ML estimates for materials that may not exist (not first-principles results).

compound  symmetry  method  mean electron mass [electron masses]
CuC4H12Br4  No. 12  ML-r²SCAN+rVV10  9.1
Fr2NpO4  No. 139  ML-r2SCAN  2.41
Ca4GeTe2  No. 1  ML-r²SCAN+rVV10  0.84
BaAg2(CO3)2  P-3  ML-r²SCAN+rVV10  0.68
C11H24BrNO2  No. 2  ML-r²SCAN+rVV10  2.64
CaCl2F12  No. 147  ML-r2SCAN  6.7
C9H8N3O5SeV  No. 11  ML-r²SCAN+rVV10  5.9
Th3PuO8  No. 166  ML-r2SCAN  10.4
Na2S2O7  P-1  ML-r2SCAN  0.59
Se17H19FO  No. 2  ML-r²SCAN+rVV10  1.72
Zn4Ge6Te4Se5S  No. 4  ML-r²SCAN+rVV10  0.40
RbLiPa2Se4S2  No. 123  ML-r²SCAN+rVV10  4.5
C22H29BO4  No. 1  ML-r²SCAN+rVV10  9.7
Na4Cu3ClF16  No. 8  ML-r2SCAN  4.6
Cs3InSe3  No. 14  ML-r²SCAN+rVV10  0.33
Ba3Ga4O9  R-3m  ML-r2SCAN  0.37
K3NaNp2O9  No. 164  ML-r2SCAN  20.3
RbGaPo2  No. 140  ML-r²SCAN+rVV10  0.260
AuSiNS  No. 33  ML-r²SCAN+rVV10  0.48
Ra2MgWO6  No. 225  ML-r2SCAN  1.23
Si13H9FN2O4  No. 4  ML-r²SCAN+rVV10  1.98
RbReF6  R-3m  ML-r2SCAN  14.8
Ge2(SO4)F2  No. 15  ML-r2SCAN  1.26
KCuF5  Immm  ML-r2SCAN  0.65